A machine-learned model estimated all of the following values to approximate the stated functional; they are not calculations or measurements. Some random noise has been added.

The entry for substitutional Bi at the junction of a-Ta0.7Ga0.3O2.2 and Si(001) (remark: an idealized interface; a learned potential made the glass) records the ML-r²SCAN segregation energy as -0.7 eV.
For the Zn_Ge substitutional defect at the buried interface of PtGa2 (fluorite type)-covered Ge(111) (remark: an idealized interface), the segregation energy per dopant atom at the ML-r²SCAN level of theory is about -0.6 eV.
Result for a single N interstitial at the boundary between Si(001) and a film of a-Hf0.6Mg0.4O1.6 (remark: an idealized interface; a learned potential made the glass), ML-r²SCAN level, bulk-to-interface transfer energy (dopant energy at the best interface site minus that in the semiconductor): -1.7 eV.
The ML-r²SCAN prediction for the best-site segregation energy of the Li_i defect at the interface between Zr2Cu and Si(111) (remark: an idealized interface) is about -0.5 eV.
With ML-r²SCAN, the segregation energy for LaGe (relaxed from COD 7222537) on Si(001) with a single Co interstitial at the interface (remark: an idealized interface) is -1.4 eV.
For the interface segregation energy for an extra Cu atom between lattice sites at the boundary between Si(001) and a film of a-AlO1.29N0.14 (remark: an idealized interface; a learned potential made the glass), the ML-r²SCAN value is -0.3 eV.
The predicted segregation energy (dopant energy at the best interface site minus that inside the semiconductor) for interstitial Fe at the SiGe(001) face beneath a layer of C49-TiSi2 (remark: an idealized interface), using ML-r²SCAN, is -3.0 eV.
Modelling a single Nb interstitial at the boundary between Ge(111) and a film of Sc (remark: an idealized interface) with ML-r²SCAN, one finds that the minimum segregation energy (interface minus semiconductor interior, at the most favourable site) is about -3.8 eV.
Evaluating the best-site segregation energy for one O atom in an interstitial position at the interface between a-Ho0.7Si0.3O1.41N0.16 and Ge(001) (remark: an idealized interface; a learned potential made the glass) with ML-r²SCAN gives about -0.8 eV.
The entry for an interstitial F atom at the buried interface of Tl (hcp)-covered Si(001) (remark: an idealized interface) records the ML-r²SCAN dopant segregation energy as about -1.99 eV.
The interface segregation energy (referenced to the dopant inside the semiconductor, negative if the best interface site attracts it) obtained with ML-r²SCAN for ScGe on SiGe(001) with Sn on a host lattice site at the interface (remark: an idealized interface) is 0.2 eV.
Estimated segregation energy (best interface site versus semiconductor bulk, negative values favour pile-up) for a single Be atom replacing Si at the boundary between SiGe(001) and a film of La5Si3 (relaxed from COD 1531377) (remark: an idealized interface) (ML-r²SCAN): about -1.5 eV.
Modelling the Hf_i defect where AuZn meets Ge(001) (remark: an idealized interface) with ML-r²SCAN, one finds that the segregation energy (energy change on moving the dopant from inside the semiconductor to its most stable interface site) is -2.1 eV.
Note on H at an interstitial site at the boundary between Si(001) and a film of a-Al0.6Si0.4O1.7 (remark: an idealized interface; a learned potential made the glass): segregation energy per atom (most stable interface position minus a position inside the semiconductor) with ML-r²SCAN is -0.83 eV.
For the Pt interstitial at the MoAl5 (relaxed from COD 1522874)/Si(111) interface (remark: an idealized interface), the ML-r²SCAN dopant segregation energy (best interface site relative to the semiconductor interior, negative if the interface is preferred) is -2.19 eV.
Q: What is the ML-r²SCAN interface segregation energy (lowest-energy interface site minus semiconductor bulk site) for the Al (fcc)/Si(111) interface with substitutional In on the Si site (remark: an idealized interface)? A: -1.2 eV.
The entry for the Mg-on-Si substitution at the plane of contact between Ni2In3 and Si(001) (remark: an idealized interface) records the ML-r²SCAN best-site segregation energy as -3.2 eV.
Using ML-r²SCAN, we find that the segregation energy (dopant energy at the best interface site minus that inside the semiconductor) for substitutional Mg at the Pt2Si (ThH2 type)/Si(111) interface (remark: an idealized interface) is -1.5 eV.
